Machine-learning estimates, not calculations

* HfZrO4 [Pc], Ti on Hf's site next to interstitial N, an ordered alloy: ML-HSE06 binding energy when E_F lies at the conduction band's bottom 0 eV
* wurtzite AlN [P63mc], first-neighbour pair formed by one Zr atom in place of a host Al atom and one Mn atom in place of a host Al atom: ML-predicted HSE06 reaction energy gain for Mn_Al(+1) + Zr_Al(+1) → Mn_Al–Zr_Al(+2) -0.34 eV
* wurtzite GaN [P63mc], O on N's site next to Ta on Ga's site: ML-estimated HSE06 binding energy (positive if they attract) (between neutral defects) 0.28 eV
* monoclinic HfO2, nearest-neighbor pair of interstitial nitrogen and tin substituting for hafnium: surrogate HSE06 neutral binding energy 0.17 eV
* bixbyite In2O3 [Ia-3], K interstitial beside Zr substituting for In: ML-estimated HSE06 binding energy for Zr_In(+1) + K_i(+1) → Zr_In–K_i(+2) -0.3 eV
* monoclinic ZrO$_{2}$, pair made of F replacing O and vanadium at an interstitial site: ML-DFT-HSE06 binding energy (positive if they attract) (F_O(0) + vanadium_i(-1) → F_O–vanadium_i(-1)) 0.55 eV
* 4H-SiC [P63mc], P on Si's site next to a vacancy of Si: ML-estimated HSE06 equilibrium binding energy at the conduction band's bottom 1.92 eV
* α-quartz SiO2, C_O-V_Si complex: ML-estimated HSE06 binding energy (Fermi level at the conduction band's bottom) -3.27 eV
* α-quartz GeO2 [P3121], complex of As on the O sublattice and the Li_Ge substitutional defect at nearest-neighbour separation: ML-estimated HSE06 stabilization energy of the pair in As_O(0) + Li_Ge(-3) → As_O–Li_Ge(-3) 1.22 eV
* zinc-blende GaSb, complex of an extra, interstitial Cl atom and interstitial O: estimated HSE06 binding energy with pair and constituents neutral 0.4 eV
* diamond cubic Si, interstitial Co next to interstitial Cu: surrogate HSE06 binding energy (positive if they attract) (Fermi level at mid-gap) -0.17 eV
* zinc-blende SiGe, Ag on Si's site next to interstitial C, an ordered alloy: ML-predicted HSE06 binding energy (positive if they attract) (Ag_Si(0) + C_i(+1) → Ag_Si–C_i(+1)) 0.86 eV